Na₄Hf₃Ti₉N₁₆ (space group Pm, #6), (310) face by ML-r2SCAN meta-GGA -> surface energy γ 1.18 J/m²